Approximate values from a learned model (not first-principles results).

Crystal, Method, Interface dipole [eV]
P63/mmc YCuO2(10-10) covered by R-3m ScAlCO(01-12), ML-r²SCAN+rVV10, -0.03